According to ML-r2SCAN meta-GGA, LuMg₅Mo₆TaY₄ [P1, No. 1] has a modulus of rigidity of 35 GPa.
According to ML-r2SCAN meta-GGA, IrMnRuV [P6̄m2, No. 187] (remark: without LO-TO splitting) has a highest-frequency Γ mode without LO–TO splitting of 269 1/cm.